Formula & Symmetry & Functional & Poisson ratio \\
\hline
monoclinic BaAuGa11 intermetallic & C2/m, no. 12 & ML-r2SCAN & 0.354 \\
triclinic Li3CaB5O10 & P-1, no. 2 & ML-r2SCAN & 0.288 \\
rhombohedral copper zirconium sulfide CuZr3S6 & R-3, no. 148 & ML-r2SCAN & 0.264 \\
Ir9In5B4 & P-62m & ML-r2SCAN & 0.319 \\
tetragonal Co8Ru intermetallic & I4/mmm, no. 139 & ML-r2SCAN & 0.298 \\
PdZnAl & P-62m & ML-r2SCAN & 0.363 \\
tetragonal PbCr2As2O8 & P4/m, no. 83 & ML-r²SCAN+U & 0.330 \\
tetragonal Mg3TaGa11Sn3Rh6 & P4/mmm, no. 123 & ML-r2SCAN & 0.332 \\
Sr2AcGe2BN6 & P21 & ML-r2SCAN & 0.308 \\
orthorhombic hafnium magnesium titanium nitride Hf12MgTi3N14 & Cmcm, no. 63 & ML-r2SCAN & 0.241 \\
monoclinic Pt4GeIn3 & P2_1/c, no. 14 & ML-r2SCAN & 0.360 \\
tetragonal NbTaW4Mo2 intermetallic & P-4m2, no. 115 & ML-r2SCAN & 0.307 \\
tetragonal lanthanum iridium phosphide LaIrP & I4_1md, no. 109 & ML-r2SCAN & 0.354 \\
cubic manganese rhodium sulfide MnRh2S4 & Fd-3m, no. 227 & ML-r2SCAN & 0.327 \\
hexagonal Sc5CuMg3 intermetallic & P6_3/mcm, no. 193 & ML-r2SCAN & 0.285 \\
orthorhombic Sc11Zn15Fe2Pd4 intermetallic & C222_1, no. 20 & ML-r2SCAN & 0.310 \\